Within ML-r2SCAN, a single bismuth impurity atom in Ti in P63/mmc is found to have an enthalpy of solution from the pure element of -0.36 eV.

the (010) ZnPtO3 surface in Cmme was studied in an ML model of the study of adsorption in HSE06 (starting from r2SCAN's structures), where its hybrid-DFT (HSE06) adsorption energy for *F equals 0.93 eV.

non-crystalline Si-Al-Ti-O-N (cation ratio Si:Al:Ti = 55:28:17, N/(N+O) = 0.38) was studied in ML-r2SCAN (remark: a learned potential made the glass), where its predicted band gap (tail states included) equals 1.99 eV.

Within ML-r2SCAN, Cu3La/amorphous alumina, with 2 O/nm² at the interface (remark: a learned potential made the glass) is found to have a W_sep (unrelaxed) of 2.63 J/m^2.

A neutral Cd vacancy in LaCd in Fm-3m (Cd-rich) was studied in ML-r2SCAN+rVV10, where its formation enthalpy equals 1.38 eV.

Antisite S on the Si sublattice in ordered Si0.6Sn0.4PdS3 in Pnma was studied in ML-r2SCAN+rVV10 with HSE06 band edges (remark: further charges may be stable), where its E(0/-) - E_VBM equals 1.32 eV.

An O self-interstitial in Cu8Mo7IrO16 in Pna21 (under the most favorable growth conditions for the defect) was studied in ML-r2SCAN with HSE06 band edges (remark: further charges may be stable), where its defect formation enthalpy with the Fermi energy at midgap equals 1.34 eV.

Within ML-r2SCAN on a learned potential's paths, S diffusion via vacancies in La2OS2 in Pmm2 (ion charge: 2, path: the easiest) is found to have a barrier height for migration of 0.85 eV.